Calculated results with some random noise added

[approximate HSE06] HfZrO4 (Pc), La_Hf-La_Hf pair, an ordered alloy (remark: the host may rearrange around La_Hf–La_Hf(0); La_Hf–La_Hf(-2) can rearrange into a lower defect; La_Hf–La_Hf can rearrange into a lower defect): transition level above valence band (0/-2) = 1.35 eV